Estimates for ideal, clean interfaces

| Crystal | Theory | Remark | Work of interfacial separation [J/m2] |
|---|---|---|---|
| MoC(11-20) on KAgO(101) | ML-r²SCAN+rVV10 | this method failed a lab check: work of separation | 1.48 |
| Pt(100) on PtTe(0001) | ML-r²SCAN+rVV10 | - | 2.32 |